Compound, Space group, Case, Theory, Remark, Result
Hg2Zn2TeS3, C2, -, ML-HSEsol, -, ε∞ 7.2
In₀.₂₅Ga₀.₇₅As₀.₃₁₂₅Sb₀.₆₈₇₅/InₓGa₁₋ₓSb (x = 0.875) heterojunction (substrate: InP(001)), -, -, ML-HSE06 + SOC, this method failed a lab check, valence band offset of In₀.₂₅Ga₀.₇₅As₀.₃₁₂₅Sb₀.₆₈₇₅ with respect to In₀.₈₇₅Ga₀.₁₂₅Sb -0.4 eV
"crystalline NbTiC₂ gate electrode on a-HfO₂, with 2 interfacial O atoms per nm²", -, -, ML-DFT (r2SCAN), a learned potential made the glass, work per unit area to separate the interface without relaxation 3.1 J m-2
Na₂Mg₃F₈, P4₃32, -, ML-hybrid DFT (HSE06), -, predicted band gap 9.0 eV
La₃MoO₆, C2, temp. 300 K, ML-DFT (r2SCAN), -, lattice thermal conductivity κl in the absence of isotopic disorder 7 W/(m·K)
body-centered tetragonal indium(101) on a silicon carbide (110) (F-43m) substrate, -, -, ML-r2SCAN+rVV10 with HSE06 band edges, this method failed a lab check, electron barrier height 0.6 eV
Pt3As2Se9, P31m, -, "ML-HSE06, on the structure from r2SCANh", -, optical dielectric constant ε∞ calculated with HSE06 13
"rhombohedral zinc metagermanate (0001)/rhombohedral RbSmS₂(10-11) stack, fit 2", -, -, ML-r2SCAN+rVV10 with HSE06 band edges, 4f levels left out, valence band offset of ZnGeO₃ with respect to RbSmS₂ -1.6 eV